Approximate values from a learned model (not calculations)

crystal; symmetry; method; shear modulus G [GPa]
monoclinic Hf15Al5In3GaNi16; C2/m; ML-DFT-r2SCAN; 73
orthorhombic Sr6Pd13Zn4; Cmmm; ML-DFT-r2SCAN; 32.9
tetragonal TbSi7Ni42S15; I4mm; ML-DFT-r2SCAN; 64
monoclinic LiNbO3; C2/m; ML-DFT-PBEsol; 31.5
orthorhombic VCr2Ga; Ama2; ML-DFT-r2SCAN; 85
NdAuSb; P63/mmc; ML-DFT-r2SCAN; 38.7
tetragonal CdIn2Ga2Te9; I4/m; ML-DFT-r2SCAN; 14.5
Pd2Au5Al; Pbam; ML-r²SCAN+rVV10; 38.9
orthorhombic Cu2AsS3; Imm2; ML-DFT-r2SCAN; 25.9
monoclinic Tb2V2C3; C2/m; ML-DFT-r2SCAN; 97
orthorhombic ordered Sn2.5Si0.5S2; Immm; ML-DFT-r2SCAN; 28.5
ThTiO4; P2/c; ML-DFT-r2SCAN; 74
tetragonal Ti2Ni2Ga; P4/mbm; ML-DFT-r2SCAN; 74
tetragonal Pr3Cd2Al3; P4/mmm; ML-DFT-r2SCAN; 33.7
trigonal Pt2IrTe6; P-31m; ML-r²SCAN+rVV10; 33.6
Hf4ZrN4; R-3m; ML-DFT-r2SCAN; 126